Machine-learning estimates, not calculations

When Nb3Sn (100) covered by Bi (0001) is calculated with ML-estimated r2SCAN+rVV10, the work of separation is 1.8 J m-2. When Pm-3m ScAl3(110) on Fm-3m K2PdCl6(110) is calculated with ML-estimated r2SCAN+rVV10 (remark: this method failed a lab check: work of separation), the work of separation is 2 J m-2. When Th (100) covered by Sn (110) is calculated with ML-estimated r2SCAN+rVV10, the work of separation is 2.2 J m-2. When P-62m TaN(10-11) on Fm-3m HfC(100) is calculated with ML-estimated r2SCAN+rVV10, the work of separation is 2.2 J m-2. We ran ML-estimated r2SCAN+rVV10 on R-3 CaSnO3(01-12) on P63/mmc WSe2(0001) and found that its work of separation is 0.4 J m-2. When Ta2AlC (0001) covered by NbAs (101) is calculated with ML-estimated r2SCAN+rVV10, the work of separation is 4.1 J m-2. When P42/mnm CoGa3(100) on Fm-3m CeO2(111) is calculated with ML-estimated r2SCAN+rVV10 (remark: this method failed a lab check: work of separation), the work of separation is 1.3 J m-2. When CaCN2 (11-20) covered by Ir (110) is calculated with ML-estimated r2SCAN+rVV10 (remark: this method failed a lab check: work of separation), the work of separation is 1.4 J m-2.